Estimated by a model fitted to DFT

Pm-3m YZn(110) on F-43m ZnSe(110) / ML-r²SCAN+rVV10 (remark: this method failed a lab check: work of separation) / work of separation 1.62 J/m²